Output of a DFT surrogate for real and hypothetical materials.

With ML-DFT-r2SCAN, we obtain for the (001) surface of CuTa2O6 (space group Pbcn) (from the bulk band edges) a VBM depth below vacuum of 7.18 eV.
With ML-DFT-HSE06, we obtain for the (10-1) surface of Rb6AlAs3 (space group P21/m) (from the bulk band edges) a VBM depth below vacuum of 2.00 eV.
Calculations on Cs2AsBr5(100) (space group I4mm) (from the bulk band edges) with ML-DFT-HSE06 yield a VBM depth below vacuum of 6.36 eV.
With ML-DFT-HSE06, we obtain for KBaPtInTe4(101) (space group I4/mcm) (from the bulk band edges) a VBM depth below vacuum of 4.94 eV.
With ML-DFT-HSE06, we obtain for MgAlBO4(010) (space group P1) (from the bulk band edges) a VBM depth below vacuum of 7.93 eV.
Calculations on Ag2ZrTe2Se(40-1) (space group C2/m) (from the bulk band edges) with ML-DFT-r2SCAN yield a VBM depth below vacuum of 5.09 eV.
With ML-DFT-HSE06, we obtain for LiCd2AlSe4(112) (space group I-42m) (from the bulk band edges) a VBM depth below vacuum of 6.71 eV.
Calculations on Ca3Lu2Se6(103) (space group I4/mmm) (from the bulk band edges) with ML-DFT-HSE06 yield a VBM depth below vacuum of 4.94 eV.
Calculations on Ag3VSe3S(11-20) (space group R3m) (from the bulk band edges) with ML-r²SCAN+rVV10 yield a VBM depth below vacuum of 4.72 eV.
Calculations on the (011) surface of Sr(OH)I (space group Pnma) (from the bulk band edges) with ML-DFT-HSE06 yield a VBM depth below vacuum of 6.75 eV.
Calculations on the (100) surface of BaAl2CaO5 (space group Immm) (from the bulk band edges) with ML-DFT-HSE06 yield a VBM depth below vacuum of 5.50 eV.
Calculations on the (100) surface of Cu2Ti2O5 (space group C2/c) (from the bulk band edges) with ML-r²SCAN+U yield a VBM depth below vacuum of 5.29 eV.